Subject: CaBPt3 (P-62m) ML-estimated c-axis lattice constant
Hi, the value is 7.10 Å.

Subject: ZnIn4Te4S3 (P-3m1) ML-estimated c-axis lattice constant
Hi, the value is 8.22 Å.